Predictions of a model fitted to DFT for materials that may not exist (not calculations):

With ML-r2SCAN+rVV10 with HSE06 band edges, we obtain for rhombohedral AlF3 (10-11) with a rhombohedral PdCoO2 (0001) overlayer (remark: this method failed a lab check) an n-type SBH of 3.82 eV. With ML-r2SCAN+rVV10 with HSE06 band edges, we obtain for Fm-3m TiN(100) on F-43m BeS(110) (remark: this method failed a lab check) an n-type SBH of 0.80 eV. Calculations on cubic RuSi (100) with a tetragonal TaP (001) overlayer with ML-r2SCAN+rVV10 with HSE06 band edges (remark: this method failed a lab check) yield an n-type SBH of 0.42 eV. Calculations on Nowotny–Juza LiZnP (110) with a cubic ErSb (100) overlayer with ML-r2SCAN+rVV10 with HSE06 band edges (remark: this method failed a lab check; 4f levels left out) yield an n-type SBH of 1.02 eV. Calculations on tetragonal Si3Ge (110) [diamond structure (100)] with a fcc Cu (100) overlayer with ML-r2SCAN+rVV10 with HSE06 band edges (remark: this method failed a lab check) yield an n-type SBH of 0.48 eV. Calculations on tetragonal PtS (101) with a hexagonal TaB2 (0001) overlayer with ML-r2SCAN+rVV10 with HSE06 band edges (remark: this method failed a lab check) yield an n-type SBH of 0.79 eV. Calculations on cubic AlP (100) with a body-centered cubic Nb (110) overlayer with ML-r2SCAN+rVV10 with HSE06 band edges (remark: this method failed a lab check) yield an n-type SBH of 0.82 eV. Calculations on P4/mmm FePt(001) on F-43m Li2AgSb(110) with ML-r2SCAN+rVV10 with HSE06 band edges (remark: this method failed a lab check) yield an n-type SBH of 0.80 eV. With ML-r2SCAN+rVV10 with HSE06 band edges, we obtain for cubic CaO (100) with a cubic Laves phase ZrW2 (110) overlayer (remark: this method failed a lab check) an n-type SBH of 1.12 eV. With ML-r2SCAN+rVV10 with HSE06 band edges, we obtain for hexagonal SrCuAs (10-10) with a H-phase Ti2AlN (0001) overlayer (remark: this method failed a lab check) an n-type SBH of 0.65 eV. With ML-r2SCAN+rVV10 with HSE06 band edges, we obtain for orthorhombic Y3TaO7 (010) with an anti-ThCr2Si2-type Gd2BiO2 (101) overlayer, lattice match 2 (remark: this method failed a lab check; 4f levels left out) an n-type SBH of 1.28 eV. Calculations on rhombohedral GeTe (11-20) with a hexagonal PdTe (10-10) overlayer with ML-r2SCAN+rVV10 with HSE06 band edges (remark: this method failed a lab check) yield an n-type SBH of 0.80 eV. Calculations on P-6m2 MoP(10-10) on P21/c Ba3As14(001) with ML-r2SCAN+rVV10 with HSE06 band edges (remark: this method failed a lab check) yield an n-type SBH of 0.67 eV. With ML-r2SCAN+rVV10 with HSE06 band edges, we obtain for orthorhombic RuGa2 (010) with a trigonal NiTe2 (0001) overlayer (remark: this method failed a lab check) an n-type SBH of 0.72 eV. Calculations on orthorhombic Ca2SnO4 (111) with a tetragonal NbAs (001) overlayer with ML-r2SCAN+rVV10 with HSE06 band edges (remark: this method failed a lab check) yield an n-type SBH of 0.53 eV. With ML-r2SCAN+rVV10 with HSE06 band edges, we obtain for P63/mcm Zr5Al3C(0001) on F-43m InP(110) (remark: this method failed a lab check) an n-type SBH of 0.38 eV.